Estimates, from a fitted model

# ML-estimated volume per atom [Å³ per atom]; ML-estimated Young's modulus E [GPa]; ML-estimated total thermal conductivity [W/(cm K)]; ML-estimated enthalpy of formation [eV/atom]; ML-estimated Debye θ [kelvin]
CCuFNaO3 | 11.4 73 0.0258 -1.72 398
FeO7Si2Y | 11.5 180 0.051 -3.03 591
Co4NiTa5 | 14.2 240 0.119 -0.24 319
Br6K2S2Tm | 32 17 0.0058 -1.51 136
rubidium beryllium phosphate | 13.1 100 0.0295 -2.82 480
B8O21Sr5Zn4 | 11.9 90 0.0239 -2.76 397
CsRb3WO5 (C2/m) | 21 34 0.0070 -2.13 182
BrH4O2Rb | 15.2 19 0.0112 -1.25 210